| crystal | space group | theory | universal anisotropy index |
|---|---|---|---|
| ZrNi6Zn | P4/mmm | ML-r²SCAN | 0.94 |